Estimates, from a fitted model

# ML-estimated static dielectric constant; ML-estimated melting temperature [K]; ML-estimated Debye temperature [K]; ML-estimated bulk modulus [GPa]; ML-estimated band gap [eV]
Zr3PtO8 is 21 2182 470 197 2.7
Tl3BiSe3 is 42 698 110 21.4 0.9
AuI3 (gold(III) iodide) is 8 504 100 13.0 1.0
Co4CrNb3O15Pb2 is 31 1599 400 133 2.1
NaAs4ClO6 is 9 768 270 26.4 4.0
LaSbO3 is 19 1525 290 75 3.0
SmAlSe3 is 16 1349 240 56 2.1
Cs2Ce2Ag2S5 is 11 1406 190 32.8 2.1